Output of a DFT surrogate (not first-principles results).

| crystal | symmetry | case | functional | remark | result |
|---|---|---|---|---|---|
| In3Mg2Y | Cmmm | - | ML-r2SCAN, from the Fermi surface | - | direction-averaged plasma frequency 5.29 eV |
| Mn2SrO4 | Pbcm | - | ML-HSE06, on the structure from r2SCAN+U | - | high-frequency dielectric constant 4.41 |
| BaMg15Zn12In2Ir14 | Cmcm | - | ML-r2SCAN | - | modulus of elasticity in shear 50 GPa |
| AlLiGe2N4 | Pmn21 | - | ML-r2SCAN | - | average lattice thermal conductivity κL at 300 K without isotope scattering (Boltzmann transport equation, r2SCAN) 85 W m-1 K-1 |
| monolayer SnSe on a CoSi2(111) electrode | - | - | ML-r2SCAN+rVV10 | - | Wad (unrelaxed) 0.94 J m-2 |
| In0.4375Al0.375Ga0.1875As0.9375P0.0625/ZnS0.8125Te0.1875 on GaAs0.25Sb0.75(001) | - | - | ML-HSE06+SOC | this method failed a lab check | ΔEc (second layer relative to the first layer) 0.17 eV |
| gadolinium oxytelluride (Gd2O2Te) | I4/mmm | (001) face, from the bulk band edges | ML-HSE06 | - | ionization potential 6.46 eV |
| Al2ZnCa2 | Immm | (110) face | ML-r2SCAN | - | work function 2.92 eV |
| a-Al0.53Si0.4Y0.07O1.7 | - | - | an ML model of a learned potential | - | density 2.75 g/cm³ |
| Sn3CuHf5 | P63/mcm | (10-11) face | ML-PBEsol | - | work function 3.92 eV |
| Ti2FeSc6 | Pmc21 | - | ML-r2SCAN+rVV10 | - | enthalpy of formation 0.05 eV atom⁻¹ |
| Al3W4N8 | P63/mmc | (20-21) surface | ML-r2SCAN | - | E_surf 2.51 J m-2 |
| Y2TeS2 | C2 | - | ML-HSE06 | - | predicted band gap 2.28 eV |
| Au5Bi2F21 | P-1 | Fe-on-Au substitution | an ML model of the study of a defect (r2SCAN, against HSE06's band edges, with one trapped carrier's self-interaction removed) | further charges may be stable | formation energy of the defect with the Fermi level at mid-gap, under growth conditions that favour it 0.88 eV |
| amorphous Co0.78B0.13C0.09 alloy | - | - | ML-r2SCAN | a learned potential made the glass | per-atom formation energy 0.14 eV atom⁻¹ |
| FeMnSe2 | I-42d | temperature: 300 | ML-r2SCAN+rVV10 | - | average lattice thermal conductivity κL at 300 K without isotope scattering (Boltzmann transport equation, r2SCAN) 7.8 W m-1 K-1 |